Sr3Y12BeZn21 in C2/m, No. 12
functional: ML-r²SCAN
density: 5.54 g/cm³

Cu8Cd3PdMn4Te8Se8 in Imm2
functional: ML-r²SCAN+rVV10
density: 5.92 g/cm³